These calculated values have been blurred a little, so none is exact.

The table lists the approximate DFT (r2SCAN) shift of the band offsets (InAs less GaSb) for P in place of Sb at the interface of InAs on GaSb(001) (1.33×10¹⁴ per cm²) as about 0.02 eV.
With the approximate dielectric-dependent hybrid + spin-orbit coupling functional, the electron barrier from the first layer into the second for β-Al0.75Ga1.25O3/β-Al1.5In0.5O3 on β-Al1.5In0.5O3(010) works out to about 0.1 eV.
Result for C on O's site next to Ti on Al's site in alpha-Al2O3 (R-3c), approximate hybrid DFT (HSE06) level, transition level above valence band (0/-1): about 3.7 eV.
If approximate r2SCAN+rVV10 with HSE06 band edges is used for monolayer ZrSeS stacked on monolayer HfSe2 (remark: this method failed a lab check: barrier for holes), the resulting hole barrier from the lower sheet into the upper is about 0.39 eV.
Approximate hybrid DFT (HSE06) | B on Ga's site next to Sn on Ga's site in zinc-blende GaAs (F-43m) | binding energy (positive if they attract) (between neutral defects) | -0.03 eV
We report the approximate DFT (r2SCAN) free energy of segregation to grain boundaries for In in Al at 700 K as about -0.49 eV.
Approximate r2SCAN+rVV10 with HSE06 band edges | a film of TiO2 (112) [I41/amd] on Bi2Al4O9 (010) [Pbam] | conduction offset (film less substrate) | -1.8 eV
The partition energy (inside AlN less inside GaN) obtained with approximate hybrid DFT (HSE06) for an interstitial fluorine atom at the interface of AlN grown on (0001)-oriented GaN (2.85 x 10^14 cm^-2) is about -0.9 eV.
The approximate DFT (r2SCAN) result for the free energy of segregation to grain boundaries of Ga dissolved in Ru at 800 K is about -0.79 eV.
We consider a H_{i}-Ge_{Al} pair in α-Al2O3, for which the approximate hybrid DFT (HSE06) binding energy (positive if they attract) (between neutral defects) is 3.2 eV.
System: SrSi/Si (111), with interfacial Li (remark: this method failed its lab check); functional: approximate r2SCAN with HSE06 band edges; hole barrier: 0.4 eV.
The approximate PBE0 number for the transition level above valence band (+1/0) of a V_{O}-Cl_{O} pair in baddeleyite (ZrO2) is about 4.7 eV.
The approximate r2SCAN with HSE06 band edges electron barrier for RuZn3 on 3C-SiC(110) (remark: this method failed its lab check) is about 1.30 eV.
